Machine-learning estimates for known or invented materials.

A nitrogen-for-oxygen substitution in tetragonal Rb$_{4}$Si$_{5}$O$_{12}$ (P4$_{2}$/n) (defect formation energy minimized over growth conditions) was studied in ML-r²SCAN with HSE06 band edges (remark: further charges may be stable), where its formation energy with Fermi level in mid gap equals 1.7 eV. Within ML-r²SCAN+rVV10, palmierite-type Ba$_{3}$P$_{2}$O$_{8}$ (0001) deposited on cubic CaSe (100) (remark: this method failed a lab check) is found to have a work of separation of 0.3 J/m². Within ML-r2SCAN, triclinic C$_{7}$H$_{16}$N$_{2}$O$_{4}$S (P$\bar{1}$) is found to have a static permittivity of 4.0. Within ML-HSE06 with spin-orbit coupling where it matters, over all directions, monoclinic AgPdTi$_{2}$F$_{11}$ (C2/m) is found to have a mean electron mass of 10 m_e. Within ML-r²SCAN+rVV10 with HSE06 band edges, the orthorhombic InGaN$_{2}$ (100) [wurtzite (11-20)]/rhombohedral LaSb$_{5}$O$_{12}$ (10$\bar{1}$4) heterojunction is found to have a valence offset (film less substrate) of 1.9 eV. Within ML-r2SCAN, PdH on AlN(000-1) is found to have an interface energy of 0.9 J/m². trigonal Sc$_{2}$C (0001) deposited on hexagonal AlN (10$\bar{1}$0) was studied in ML-r²SCAN+rVV10 with HSE06 band edges (remark: this method failed a lab check), where its electron barrier equals 2.4 eV. Within ML-PBEsol+SOC, monoclinic Co$_{3}$Sn$_{4}$Pd$_{10}$ (P2$_{1}$/m) is found to have a phonon-limited resistivity at 300 K of 32 μΩ cm. Within ML-r2SCAN, In-doped Mo at 450 K is found to have a free energy of segregation to grain boundaries of -1.0 eV. Within ML-r2SCAN, alpha-CsB$_{5}$O$_{8}$ is found to have a hole mass of 11 m_e. orthorhombic Na$_{2}$PH (Cmcm) was studied in ML-r2SCAN, where its hole mass equals 1.1 m_e. Within ML-r2SCAN, the (100) surface of PtGa4 (Immm) is found to have an adsorption energy of F by r2SCAN of -1.0 eV. Within ML-r²SCAN with HSE06's shift, amorphous LaSiO$_{x}$N$_{y}$ (La:Si = 52:48, O:N = 85:15) (remark: a learned potential made the glass; this method failed a lab check) is found to have a predicted Tauc gap of 4.8 eV. The (001) surface of Na2LiAlF6 (P21/c) (from the bulk band edges) was studied in ML-HSE06, where its ionization energy equals 9.1 eV. orthorhombic Hf$_{3}$MgGa$_{2}$Si$_{5}$P (Cmcm) was studied in ML-r2SCAN, where its plasma frequency equals 3.6 eV. H-doped Ru at 750 K was studied in ML-r2SCAN, where its free energy of segregation to grain boundaries equals -0.5 eV. monoclinic C$_{6}$H$_{12}$N$_{2}$NiO$_{6}$ (P2$_{1}$) was studied in ML-r²SCAN+U, where its shear modulus equals 12 GPa. Within ML-r²SCAN+rVV10, cubic Sc$_{4}$Al$_{2}$As (I$\bar{4}$3d) is found to have a predicted band gap of 0.0 eV. Within ML-r²SCAN+rVV10 with HSE06 band edges, 1L SnSe in contact with Re (10$\bar{1}$0) (remark: this method failed a lab check) is found to have an electron barrier of 0.6 eV. Within ML-r2SCAN, pyrochlore Yb$_{2}$Ge$_{2}$O$_{7}$ is found to have an electronic permittivity of 4.4. A palladium-for-cadmium substitution in hexagonal CdSe (P6$_{3}$mc) was studied in an ML model of the study of a defect (r²SCAN, against HSE06's band edges, with one trapped carrier's self-interaction removed) (remark: further charges may be stable), where its defect's formation energy in mid-gap, under the growth that favours it equals 1.3 eV. Within ML-r2SCAN, tetragonal HfPdB$_{4}$ (I4/mmm) is found to have a shear modulus of 122 GPa. Within ML-HSE06+SOC, the junction between GaSb and Al$_{0.0625}$In$_{0.9375}$As grown on InAs$_{0.625}$P$_{0.375}$(001) (remark: this method failed a lab check) is found to have an electron barrier from the first layer into the second of -0.9 eV. Within ML-r²SCAN+rVV10, the (110) surface of KSrPO4·H2O (Pmn21) is found to have a surface energy of 0.6 J/m2.